Predictions of a model fitted to DFT for real and hypothetical materials (not simulated directly)

Formula; Symmetry; System; Theory; Remark; ε(+/0) − Ev [eV]
PbPdF6; R-3; Se on F's site; ML-HSE; further charges may be stable; 1.52
LaGa₇SiBAs₁₁; F4̄3m; arsenic antisite on the boron site (AsB); ML-HSE; further charges may be stable; 0.52
silica (SiO₂); P3₂21; phosphorus at the silicon position (PSi); ML-r²SCAN; further charges may be stable; 5.89
ordered Mg₀.₅Hg₀.₅SiP₂; I4̄; aluminum at the magnesium position (AlMg); ML-HSE; further charges may be stable; 2.16
Sr₃In₂F₁₂; P4/mbm; native fluorine interstitial (Fᵢ); ML-r²SCAN with HSE06 band edges; further charges may be stable; 1.07
SrZn₄O₅; I4̄m2; mercury at the oxygen position (HgO); ML-HSE; further charges may be stable; 2.09
LaRhSe₃; Pnma; bromine at the selenium position (BrSe); ML-r²SCAN with HSE06 band edges; further charges may be stable; 0.79
SrAl2O4; P63; Eu on Sr's site; ML-r²SCAN with HSE06 band edges; further charges may be stable; 2.75
platinum tetrafluoride (PtF₄); Fdd2; sulfur at the fluorine position (SF); ML-HSE; further charges may be stable; 0.77
MgZn₂O₃; Imm2; nitrogen at the oxygen position (NO); ML-HSE; further charges may be stable; 0.50
ordered LiTa₀.₇₅Nb₀.₂₅O₃; R3; tantalum antisite on the niobium site (TaNb); ML-r²SCAN with HSE06 band edges; further charges may be stable; 1.10
CsSm(CO₃)₂; C2/c; zirconium at the samarium position (ZrSm); ML-r²SCAN with HSE06 band edges; "further charges may be stable; 4f levels left out"; 4.34